# Output of a DFT surrogate for possibly hypothetical materials (not simulated directly)

Q: What does ML-DFT-r2SCAN give for Ni3Ga2Si2 (C2/m)?
A: The v_m is 3.48 km/s.